Machine-learning estimates, not calculations

Compound & Functional & Separation work [J/m^2] \\
\hline
Cu$_3$TaS$_4$ (110)/KCl (110) & ML-predicted r2SCAN+rVV10 & 0.53 \\
P6/mmm YB2(11-20) on Pm-3m ScAl3(111) & ML-predicted r2SCAN+rVV10 & 2.48 \\
ScAlN$_2$ (010) [wurtzite (10-10)]/PbS (110) & ML-predicted r2SCAN+rVV10 & 1.34 \\
AlN (10$\bar{1}$0)/Ga$_2$AsP (100) [zincblende (110)] & ML-predicted r2SCAN+rVV10 & 1.24 \\